Predictions of a model fitted to DFT for materials that may not exist

crystal	symmetry	system	theory	surface energy per unit area [J m-2]
Ta3InNiB4	Fddd	(001) surface	ML-r2SCAN	0.95
tetragonal Ba3Gd2O5Br2	I4/mmm	(112)-oriented surface	ML-r2SCAN	0.69
orthorhombic PrRe2SiB	Cmcm	(010)-oriented surface	ML-r2SCAN	1.84
CaAs3Ru4N3	C2/m	(100) surface	ML-r2SCAN	0.98
orthorhombic Nd2Al2Ge	Immm	(121)-oriented surface	ML-r2SCAN	0.98
tetragonal ordered Rb2.5Li0.5Sb	I41/a	(101)-oriented surface	ML-r2SCAN+rVV10	0.28
triclinic ZnCu47Ge6	P1	(001)-oriented surface	ML-r2SCAN	0.98
monoclinic ZnBe2S3	Cc	(111)-oriented surface	ML-r2SCAN	0.69